Machine-learning estimates, not calculations

Crystal  Symmetry  Case  Theory  Result
zinc-blende GaAs  F-43m  Nb on Ga's site next to Te on As's site  ML-predicted hybrid DFT (HSE06)  pair binding energy (isolated defects minus complex) for Fermi level in the middle of the gap 0.27 eV
beta-gallia  C2/m, no. 12  defect pair of tantalum replacing gallium and beryllium replacing gallium (TaGa–BeGa)  ML-predicted hybrid DFT (HSE06)  pair binding energy (isolated defects minus complex) for (Be_Ga-Ta_Ga)^+1 from Be_Ga^-1 + Ta_Ga^+2 1.08 eV
4H-carborundum  -  defect pair of an interstitial nitrogen atom and boron replacing carbon (N_i–B_C)  ML-hybrid DFT (HSE06)  pair binding energy (isolated defects minus complex) for (B_C-N_i)^-1 from B_C^-1 + N_i^0 0.47 eV
quartz (silicon(IV) oxide)  P3221, no. 154  defect pair of the oxygen self-interstitial and aluminum replacing silicon (O_i–Al_Si)  surrogate hybrid DFT (HSE06)  pair binding energy (isolated defects minus complex) for (Al_Si-O_i)^-3 from Al_Si^-1 + O_i^-2 -1.47 eV
ferroelectric orthorhombic hafnium dioxide  -  defect pair of arsenic replacing hafnium and aluminum replacing hafnium (AsHf–AlHf)  estimated hybrid DFT (HSE06)  pair binding energy (isolated defects minus complex) for (Al_Hf-As_Hf)^0 from Al_Hf^-1 + As_Hf^+1 0.57 eV
alpha-quartz GeO2  P3121  As on O's site next to Mo on Ge's site  ML-estimated hybrid DFT (HSE06)  pair binding energy (isolated defects minus complex) for (As_O-Mo_Ge)^+4 from As_O^+2 + Mo_Ge^+2 -0.98 eV
CuAu-I ordered InGaAs2  P-4m2  B on Ga's site next to a vacancy of In, an ordered alloy  ML-predicted hybrid DFT (HSE06)  pair binding energy (isolated defects minus complex) for (B_Ga-V_In)^-2 from B_Ga^0 + V_In^-2 0.07 eV
h-boron nitride  -  defect pair of strontium replacing boron and a nitrogen-on-boron antisite (SrB–NB)  ML-hybrid DFT (HSE06)  pair binding energy (isolated defects minus complex) for neutral defects 2.67 eV
bixbyite indium sesquioxide  -  defect pair of yttrium replacing indium and yttrium replacing indium (YIn–YIn)  ML-hybrid DFT (HSE06)  pair binding energy (isolated defects minus complex) for neutral defects -0.02 eV
diamond-cubic Ge  Fd-3m  Ag on Ge's site next to interstitial F  ML-predicted hybrid DFT (HSE06)  pair binding energy (isolated defects minus complex) for (Ag_Ge-F_i)^+1 from Ag_Ge^0 + F_i^+1 0.62 eV
anatase titanium(IV) oxide  -  defect pair of magnesium replacing titanium and lanthanum replacing titanium (MgTi–LaTi)  ML-predicted hybrid DFT (HSE06)  pair binding energy (isolated defects minus complex) for neutral defects 0.66 eV
diamond cubic elemental silicon  -  defect pair of substitutional tantalum and substitutional phosphorus (TaSi–PSi)  ML-predicted hybrid DFT (HSE06)  pair binding energy (isolated defects minus complex) for neutral defects 0.64 eV
α-SnO  P4/nmm  Nb on Sn's site next to Zn on Sn's site  ML-estimated hybrid DFT (HSE06)  pair binding energy (isolated defects minus complex) for (Nb_Sn-Zn_Sn)^-1 from Nb_Sn^+1 + Zn_Sn^-2 0.65 eV
HfZrO4  Pc  Ga on Hf's site next to I on O's site, an ordered alloy  ML-predicted hybrid DFT (HSE06)  pair binding energy (isolated defects minus complex) for Fermi level at the host's own trapped hole's level 2.64 eV
C  Fd-3m  Te on C's site next to interstitial C  estimated hybrid DFT (HSE06)  pair binding energy (isolated defects minus complex) for Fermi level at the conduction band minimum 4.72 eV
rock salt magnesium monoxide  -  defect pair of an interstitial beryllium atom and titanium replacing magnesium (Be_i–Ti_Mg)  estimated hybrid DFT (HSE06)  pair binding energy (isolated defects minus complex) for (Ti_Mg-Be_i)^+2 from Ti_Mg^0 + Be_i^+2 0.72 eV
monoclinic zirconium oxide  P21/c, no. 14  defect pair of the oxygen self-interstitial and carbon replacing oxygen (O_i–C_O)  estimated hybrid DFT (HSE06)  pair binding energy (isolated defects minus complex) for (C_O-O_i)^+4 from C_O^+4 + O_i^0 4.41 eV
cassiterite (tin(IV) oxide)  -  defect pair of niobium replacing tin and niobium replacing tin (NbSn–NbSn)  surrogate hybrid DFT (HSE06)  pair binding energy (isolated defects minus complex) for (Nb_Sn-Nb_Sn)^+2 from Nb_Sn^+1 + Nb_Sn^+1 -0.18 eV
rhombohedral lanthanum aluminum oxide  -  defect pair of zinc replacing lanthanum and sulfur replacing oxygen (ZnLa–SO)  estimated hybrid DFT (HSE06)  pair binding energy (isolated defects minus complex) for (S_O-Zn_La)^+5 from S_O^+6 + Zn_La^-1 2.81 eV
2H-tungsten(IV) selenide  -  defect pair of tellurium replacing selenium and strontium replacing tungsten (TeSe–SrW)  ML-hybrid DFT (HSE06)  pair binding energy (isolated defects minus complex) for Fermi level at the valence band maximum 0.43 eV
zircon-type ZrSiO4  -  defect pair of niobium replacing silicon and cadmium replacing silicon (NbSi–CdSi)  ML-hybrid DFT (HSE06)  pair binding energy (isolated defects minus complex) for (Cd_Si-Nb_Si)^+1 from Cd_Si^0 + Nb_Si^+1 0.37 eV
wurtzite ZnO  P63mc  N on O's site next to interstitial Cl  estimated hybrid DFT (HSE06)  pair binding energy (isolated defects minus complex) for (N_O-Cl_i)^+3 from N_O^+2 + Cl_i^+1 -0.11 eV
tetragonal strontium titanium oxide  I4/mcm, no. 140  defect pair of an oxygen-site vacancy and silicon replacing strontium (VO–SiSr)  ML-predicted hybrid DFT (HSE06)  pair binding energy (isolated defects minus complex) for (Si_Sr-V_O)^+4 from Si_Sr^+2 + V_O^+2 0.25 eV
sinoite (disilicon dinitride oxide)  -  defect pair of tantalum replacing silicon and a nitrogen-on-oxygen antisite (TaSi–NO)  ML-predicted hybrid DFT (HSE06)  pair binding energy (isolated defects minus complex) for (N_O-Ta_Si)^-2 from N_O^-1 + Ta_Si^-1 -0.48 eV
wurtzite gallium mononitride  P63mc, no. 186  defect pair of an interstitial fluorine atom and titanium replacing gallium (F_i–Ti_Ga)  ML-hybrid DFT (HSE06)  pair binding energy (isolated defects minus complex) for (Ti_Ga-F_i)^+1 from Ti_Ga^+1 + F_i^0 0.54 eV
wurtzite aluminium nitride  -  defect pair of an interstitial nickel atom and an interstitial carbon atom (Ni_i–C_i)  ML-hybrid DFT (HSE06)  pair binding energy (isolated defects minus complex) for Fermi level in the middle of the gap 1.32 eV
zinc-blende CdTe  F-43m  Ge on Cd's site next to Y on Cd's site  surrogate hybrid DFT (HSE06)  pair binding energy (isolated defects minus complex) for (Ge_Cd-Y_Cd)^+3 from Ge_Cd^+2 + Y_Cd^+1 -0.46 eV
zinc blende gallium monophosphide  F-43m, no. 216  defect pair of selenium replacing phosphorus and indium replacing gallium (SeP–InGa)  ML-predicted hybrid DFT (HSE06)  pair binding energy (isolated defects minus complex) for Fermi level at the valence band maximum 0.03 eV
zinc-blende AlAs  F-43m  Zr on Al's site next to a vacancy of As  ML-hybrid DFT (HSE06)  pair binding energy (isolated defects minus complex) for Fermi level in the middle of the gap 0.92 eV
indium gallium zinc oxide  P2/m, no. 10  defect pair of lanthanum replacing zinc and boron replacing gallium (LaZn–BGa), long-range-ordered alloy  surrogate hybrid DFT (HSE06)  pair binding energy (isolated defects minus complex) for (B_Ga-La_Zn)^+1 from B_Ga^0 + La_Zn^+1 0.44 eV
wurtzite beryllium monoxide  P63mc, no. 186  defect pair of an interstitial lithium atom and tellurium replacing oxygen (Li_i–Te_O)  ML-estimated hybrid DFT (HSE06)  pair binding energy (isolated defects minus complex) for neutral defects 1.16 eV
zinc blende gallium(III) antimonide  F-43m, no. 216  defect pair of titanium replacing gallium and sodium replacing gallium (TiGa–NaGa)  ML-predicted hybrid DFT (HSE06)  pair binding energy (isolated defects minus complex) for Fermi level in the middle of the gap 0.5 eV